# Properties predicted by machine learning for real and hypothetical materials (not first-principles results)

1. Zn₄CdO₅ [Pmn2₁]: ML-DFT (r2SCAN) K0 139 GPa
2. amorphous Al22Hf17Te61: ML-DFT (r2SCAN) (remark: a learned potential made the glass) static dielectric constant ε0 15.4
3. Cu₂Sn₂Mg₇ [Imm2]: ML-DFT (r2SCAN) ωp 4.64 eV
4. CoB glass (atomic ratio Co:B = 88:12): ML-DFT (r2SCAN) (remark: a learned potential made the glass) mass density ρm 8.61 g/cm^3
5. ZnRh₃Cr₂ [P4/mmm]: ML-DFT (r2SCAN) shear modulus μ 89 GPa
6. single-layer MoSSe (S side down) in contact with PtTe: ML-r2SCAN+rVV10 unrelaxed interfacial cleavage energy 0.34 J m-2
7. monolayer ZrS2 on IrO2(110): ML-r2SCAN+rVV10 with HSE06 band edges (remark: this method failed a lab check) n-type barrier height 0.86 eV
8. FeBiS3 [C2/m]: ML-r2SCAN+rVV10 CBM effective mass 3.2 mₑ
9. WHgSr₂O₆ [P2₁/c]: ML-r2SCAN+U and HSE06 static relative permittivity 28.1
10. PdKRbAs [P1]: ML-r2SCAN+rVV10 estimated band gap Eg 0.00 eV
11. C₇H₈O₃(1 0 0) surface [P1̄]: ML-RPBE energy of oxygen adsorption with the revised Perdew–Burke–Ernzerhof (RPBE) functional 2.29 eV
12. TaGeP glass (atomic ratio Ta:Ge:P = 89:6:5): ML-DFT (r2SCAN) (remark: a learned potential made the glass) mass density ρm 15.41 g/cm^3